ML estimates for real and hypothetical materials

ML-r2SCAN gives the YCu₂–InAlAs₂(110) interface an interfacial energy of -0.66 J/m^2. ML-r2SCAN predicts that the Zr₂Si–ZnO(0001̄) interface has an interfacial energy of -4.21 J/m^2. ML-r2SCAN gives La3In on β-Ga2O3(-201) an interfacial energy of -5.58 J/m^2. ML-r2SCAN predicts that the NbRh₃–In₂AsP(001) interface has an interfacial energy of 0.39 J/m^2. ML-r2SCAN gives the Y₂In–Ge(110) interface an interfacial energy of -1.39 J/m^2. ML-r2SCAN predicts that TiH2 on ZnTe(110) has an interfacial energy of 1.09 J/m^2. ML-r2SCAN predicts that the ScP–β-Ga₂O₃(100) interface has an interfacial energy of -2.14 J/m^2. ML-r2SCAN predicts that the NbPt₂–O-terminated diamond(111) interface has an interfacial energy of -2.85 J/m^2. ML-r2SCAN predicts that the Pd₃B–InAlP₂(001) interface has an interfacial energy of 0.30 J/m^2. ML-r2SCAN gives the Dy–c-BN(001) interface an interfacial energy of 0.88 J/m^2. ML-r2SCAN gives Mo2C on AlAs(001) an interfacial energy of 1.82 J/m^2. ML-r2SCAN gives LaS on Ge(110) an interfacial energy of 0.72 J/m^2. ML-r2SCAN gives the CaAu₅–diamond(001) interface an interfacial energy of 4.32 J/m^2. ML-r2SCAN predicts that CrP2 on Ge(111) has an interfacial energy of 1.26 J/m^2. ML-r2SCAN gives ZrRuSi on CdS(000-1) an interfacial energy of -0.37 J/m^2. ML-r2SCAN predicts that Ta on InAlP2(110) has an interfacial energy of -0.06 J/m^2.